Machine-learning estimates, not calculations

cubic ZrN(100) on top of cubic SiC2N4(110) / ML-r2SCAN+rVV10 (remark: this method failed a lab check: work of separation) / work of separation: 1.07 J/m²
trigonal NiTe2(0001) on top of orthorhombic AuSn4(110) / ML-r2SCAN+rVV10 / work of separation: 0.6 J/m²
C49 ZrSi2(001) on top of trigonal SrMg2Bi2(10-11) / ML-r2SCAN+rVV10 (remark: this method failed a lab check: work of separation) / work of separation: 0.93 J/m²
P-31m PbSb2O6(11-20) on P42/mnm MgH2(101) / ML-r2SCAN+rVV10 / work of separation: 1.26 J/m²